Approximate values: calculated results with some random noise added.

Entry for the Al(100)–single-layer SnSe interface: approximate r²SCAN+rVV10 work of adhesion W_adh for rigid separation = 0.84 J/m².
Based on approximate r2SCAN, the work of adhesion Wad for rigid separation for the crystalline Ti3HfC4–amorphous ZrO2 interface (remark: a learned potential made the glass) is estimated at 1.62 J/m².
Approximate r²SCAN+rVV10 puts the work of adhesion W_adh for rigid separation for monolayer SnSe2 on TiTe2 at about 0.1 J/m².
Q: What is the approximate r2SCAN work of adhesion Wad for rigid separation for the crystalline TiZrC2–amorphous HfSiO4 interface, with 7 interfacial O atoms per nm² (remark: a learned potential made the glass)? A: 2.22 J/m².
Approximate r2SCAN puts the work of adhesion Wad for rigid separation for the crystalline Ti3HfN4–amorphous HfO2 interface (remark: a learned potential made the glass) at 1.44 J/m².
With approximate r2SCAN, the work of adhesion Wad for rigid separation for Mn3Lu on amorphous Al2O3 (remark: a learned potential made the glass) is 3.27 J/m².
Applied to the crystalline MgTa–amorphous ZrO2 interface, with 2 interfacial O atoms per nm² (remark: a learned potential made the glass), approximate r2SCAN gives the work of adhesion Wad for rigid separation as 3.40 J/m².
The approximate r²SCAN+rVV10 prediction for the work of adhesion W_adh for rigid separation of the Bi(0001)–single-layer BiOI interface is about 0.09 J/m².
The approximate r²SCAN+rVV10 number for the work of adhesion W_adh for rigid separation of the Rh(100)–single-layer ZrSe2 interface is about 1.5 J/m².
In approximate r2SCAN, the work of adhesion Wad for rigid separation associated with the Mo3Pb–amorphous Al2O3 interface (remark: a learned potential made the glass) is about 0.3 J/m².
Here the work of adhesion Wad for rigid separation for the PtSi–amorphous Al2O3 interface (remark: a learned potential made the glass) is given by approximate r2SCAN as about 1.37 J/m².
The work of adhesion Wad for rigid separation that approximate r2SCAN assigns to the Ir3Ru–amorphous SiO2 interface (remark: a learned potential made the glass) is 0.31 J/m².
For the Co(0001)–single-layer PtSe2 interface, the work of adhesion W_adh for rigid separation at the approximate r²SCAN+rVV10 level of theory is about 1.75 J/m².
Based on approximate r2SCAN, the work of adhesion Wad for rigid separation for the Ru3Zn–amorphous Al2O3 interface (remark: a learned potential made the glass) is estimated at 1.59 J/m².
The approximate r2SCAN value of the work of adhesion Wad for rigid separation for crystalline Ir on amorphous Al2O3 with 2 O/nm² between them (remark: a learned potential made the glass) is about 2.21 J/m².
Density functional theory with approximate r2SCAN puts the work of adhesion Wad for rigid separation for the crystalline Ta3ZrN4–amorphous HfO2 interface, with 7 interfacial O atoms per nm² (remark: a learned potential made the glass) at about 4.0 J/m².
The approximate r²SCAN+rVV10 functional places the work of adhesion W_adh for rigid separation for the TiC(100)–single-layer MoS2 interface at 0.8 J/m².
We consider the RuAl(110)–single-layer phosphorene interface (remark: the sheet didn't stay whole), for which the approximate r²SCAN+rVV10 work of adhesion W_adh for rigid separation is 3.66 J/m².
